- Ba2CuTaS5 [Cmc21, No. 36]: ML-HSE06 hybrid DFT predicted E_gap 0.6 eV